Approximate values: calculated results with some random noise added.

Estimated valence offset (film less substrate) for the SrCu2O2(100) [I4_1/amd]/MoS2(0001) [R3m] interface (approximate r²SCAN+rVV10 with HSE06 band edges): about 0.11 eV.
The predicted migration barrier (along [1 0 0]) for Br_i migration in ordered ferroelectric Hf0.5Zr0.5O2 (q = -1) (remark: In r2SCAN a form with the displaced host atom further from the guest, or the host further rearranged, lies up to 0.6 eV below the lowest compact form), using approximate DFT-r2SCAN, is about 1.3 eV.
In the approximate r²SCAN+rVV10 description of P212121 BaSiO3(001) on I-42d AgAlTe2(110), the work of separation is about 0.6 J/m².
Applied to Ar_i migration in ordered zincblende Si0.5Ge0.5 (q = 0), approximate DFT-HSE06 gives the migration barrier (in all three dimensions) as 1.23 eV.
With exchange and correlation described by approximate DFT-r2SCAN, the transition level above valence band (0/-2) for the complex formed by a scandium monovacancy and a hydrogen interstitial (V_Sc–H_i) in cubic Sc2O3 is 0.88 eV.
What does approximate DFT-r2SCAN give for the migration barrier (in all three dimensions) of Ag migration by the interstitial mechanism in Si (Fd-3m, diamond-cubic, charge +1)? about 0.52 eV.
For reference, the approximate r²SCAN+rVV10 with HSE06 band edges electron barrier for ThNi2(10-10) [P6/mmm] deposited on LaInO3(100) [Pnma] (remark: this method failed a lab check: a barrier's change between two metals on one substrate) is 1.17 eV.
Question: For the complex formed by a magnesium-for-silicon substitution and a magnesium-for-silicon substitution (Mg_Si–Mg_Si) in α-quartz SiO2 (remark: Mg_Si–Mg_Si can rearrange into a lower defect; the host may rearrange around Mg_Si(0)), what is the binding energy (positive if they attract) (between neutral defects) in approximate DFT-HSE06? Answer: 4.04 eV.
